At the ML-r²SCAN+rVV10 level, PtCaGe$_2$As$_5$ (P4/nmm) shows a formation energy from the elements of -0.3 eV per atom. At the ML-r²SCAN+rVV10 level, Ta$_2$O$_5$(110) covered by Na(110) (remark: this method failed a lab check) shows an interface separation energy of 1.2 J m-2. According to ML-r²SCAN+U, LiBiMnCl6 (P-31c) has a m$_h$* of 5 m_0. At the ML-r2SCAN level, the Pt-Sn compound Pt$_5$Sn$_4$ (C222) shows a free-carrier plasma frequency of 4.0 eV.